Surrogate-model predictions

crystal & space group & system & functional & remark & result \\
\hline
alpha-quartz silica & P3$_{2}$21, #154 & defect pair of a C atom occupying an O lattice site and a Be atom occupying a Si lattice site & surrogate hybrid DFT (HSE06) & shallow levels aren't counted & transition level above valence band (+1/0) 3.1 eV \\
monoclinic hafnium oxide & P2$_{1}$/c, #14 & defect pair of a K interstitial and a C atom occupying an O lattice site & ML-hybrid DFT (HSE06) & shallow levels aren't counted & transition level above valence band (+5/+4) 2.59 eV \\
diamond cubic silicon & Fd$\bar{3}$m, #227 & defect pair of a Ni interstitial and a Ni interstitial & surrogate hybrid DFT (HSE06) & - & binding energy (positive if they attract) (Ni_i(0) + Ni_i(0) → Ni_i–Ni_i(0)) 0.12 eV \\
beta-Ga2O3 & C2/m & interstitial Cl next to interstitial H & ML-estimated hybrid DFT (HSE06) & shallow levels aren't counted & transition level above valence band (+1/0) 2.94 eV \\
anatase (titanium dioxide) & - & defect pair of a Ni interstitial and an As atom occupying an O lattice site & ML-estimated hybrid DFT (HSE06) & - & binding energy (positive if they attract) (As_O(+2) + Ni_i(+1) → As_O–Ni_i(+3)) 0.27 eV \\
4H-silicon carbide & - & defect pair of a Ru atom occupying a Si lattice site and a Ga atom occupying a Si lattice site & surrogate hybrid DFT (HSE06) & shallow levels aren't counted & transition level above valence band (+1/0) 1.33 eV \\
alpha-alumina & - & defect pair of a W atom occupying an Al lattice site and a Br atom occupying an O lattice site & ML-estimated hybrid DFT (HSE06) & - & binding energy (positive if they attract) (between neutral defects) 2.57 eV \\
monoclinic ZrO2 & P21/c & C on O's site next to interstitial Fe & estimated hybrid DFT (HSE06) & - & binding energy (positive if they attract) (between neutral defects) 2.5 eV \\
rutile germanium dioxide & P4$_{2}$/mnm, #136 & defect pair of a H interstitial and a C interstitial & ML-estimated hybrid DFT (HSE06) & - & binding energy (positive if they attract) (Fermi level at the conduction band's bottom) 1.54 eV \\
HZO & Pc, #7 & defect pair of an O self-interstitial and a Sr atom occupying a Zr lattice site, an ordered alloy & ML-hybrid DFT (HSE06) & - & binding energy (positive if they attract) (Sr_Zr(0) + O_i(0) → Sr_Zr–O_i(0)) 1.43 eV \\
wurtzite gallium nitride & P6$_{3}$mc, #186 & defect pair of a Mo atom occupying a Ga lattice site and an Al atom occupying a Ga lattice site & ML-hybrid DFT (HSE06) & - & binding energy (positive if they attract) (Al_Ga(0) + Mo_Ga(0) → Al_Ga–Mo_Ga(0)) 0.02 eV \\
w-aluminum nitride & - & defect pair of a Cl interstitial and an Al-on-N antisite & surrogate hybrid DFT (HSE06) & - & binding energy (positive if they attract) (between neutral defects) 2.2 eV \\
zinc blende gallium arsenide & - & defect pair of a Hf atom occupying a Ga lattice site and a B atom occupying a Ga lattice site & ML-hybrid DFT (HSE06) & - & binding energy (positive if they attract) (Fermi level at the conduction band's bottom) 0.03 eV \\
bixbyite indium oxide & - & defect pair of an O self-interstitial and a Mn interstitial & surrogate hybrid DFT (HSE06) & - & binding energy (positive if they attract) (between neutral defects) 1.74 eV \\